# Estimates from a network trained on simulations for possibly hypothetical materials (not simulated directly)

HfO2S (space group P21/m) was studied in ML-r²SCAN+rVV10, where its isotopically pure average lattice thermal conductivity at 300 K (r2SCAN, BTE) equals 10.6 W/(m·K).